Properties predicted by machine learning:

Calculations on a-SiC1.258N0.968 (density 2.742 g/cm³) with ML-DFT-r2SCAN (remark: a learned potential made the glass) yield a static k value of 11. Calculations on a-S-Ge-As-Te (11 at.% Ge, 8 at.% As and 8 at.% Te, balance S) with ML-DFT-r2SCAN (remark: a learned potential made the glass) yield a static k value of 7.2. Calculations on a-(ZnO)0.659(In2O3)0.176(GeO2)0.165 with ML-DFT-r2SCAN (remark: a learned potential made the glass) yield a static k value of 13. Calculations on amorphous silicon niobium hafnium oxide (Si0.47Nb0.32Hf0.21O2.16) with ML-DFT-r2SCAN (remark: a learned potential made the glass) yield a static k value of 9. Calculations on amorphous silicon germanium zinc aluminum oxide (Si0.66Ge0.15Zn0.1Al0.09O1.855) with ML-DFT-r2SCAN (remark: a learned potential made the glass) yield a static k value of 4.9. Calculations on a-Lu-Ga-Bi-O (cation ratio Lu:Ga:Bi = 75:20:5) with ML-DFT-r2SCAN (remark: a learned potential made the glass) yield a static k value of 16. Calculations on amorphous silicon phosphorus barium sodium oxide (Si0.72P0.22Ba0.03Na0.03O2.035) with ML-DFT-r2SCAN (remark: a learned potential made the glass) yield a static k value of 4.4. With ML-DFT-r2SCAN, we obtain for amorphous Ti-doped GeO2 (21 cation % Ti) (remark: a learned potential made the glass) a static k value of 7.2. With ML-DFT-r2SCAN, we obtain for amorphous Al80Co12Y8 oxide (remark: a learned potential made the glass) a static k value of 10. With ML-DFT-r2SCAN, we obtain for amorphous gallium zinc tungsten oxide (Ga0.7Zn0.16W0.14O1.63) (remark: a learned potential made the glass) a static k value of 11. Calculations on amorphous silicon boron phosphorus oxide (Si0.53B0.35P0.12O1.885) with ML-DFT-r2SCAN (remark: a learned potential made the glass) yield a static k value of 3.8. With ML-DFT-r2SCAN, we obtain for amorphous Sn66Mg15Ga14Ag5 oxide (remark: a learned potential made the glass) a static k value of 14. With ML-DFT-r2SCAN, we obtain for a-Ge-Te-Sb-Se (27 at.% Te, 23 at.% Sb and 22 at.% Se, balance Ge) (remark: a learned potential made the glass) a static k value of 32. With ML-DFT-r2SCAN, we obtain for a-Ge-S-In-Te (32 at.% S, 28 at.% In and 7 at.% Te, balance Ge) (remark: a learned potential made the glass) a static k value of 27. With ML-DFT-r2SCAN, we obtain for a-N-Ge (32 at.% Ge, balance N) (remark: a learned potential made the glass) a static k value of 8. With ML-DFT-r2SCAN, we obtain for a-ZrLuYAlON (22.5 at.% Zr, 7.9 at.% Lu, 5.5 at.% Y, 3.5 at.% Al, 41.2 at.% O and 19.4 at.% N) (remark: a learned potential made the glass) a static k value of 23. Calculations on amorphous Ti67Ta33 oxide with ML-DFT-r2SCAN (remark: a learned potential made the glass) yield a static k value of 26. Calculations on amorphous Zn69Al19In12 oxide with ML-DFT-r2SCAN (remark: a learned potential made the glass) yield a static k value of 12. Calculations on amorphous Sn92Al8 oxide with ML-DFT-r2SCAN (remark: a learned potential made the glass) yield a static k value of 14. With ML-DFT-r2SCAN, we obtain for amorphous La62Nb38 oxide (remark: a learned potential made the glass) a static k value of 23. Calculations on amorphous titanium aluminum tungsten oxide (Ti0.51Al0.25W0.24O2.115) with ML-DFT-r2SCAN (remark: a learned potential made the glass) yield a static k value of 16. With ML-DFT-r2SCAN, we obtain for amorphous Y53Al40La7 oxide (remark: a learned potential made the glass) a static k value of 15. With ML-DFT-r2SCAN, we obtain for a-As-Se-In (39 at.% Se and 7 at.% In, balance As) (remark: a learned potential made the glass) a static k value of 15. With ML-DFT-r2SCAN, we obtain for amorphous Zr62Cu38 oxide (remark: a learned potential made the glass) a static k value of 22.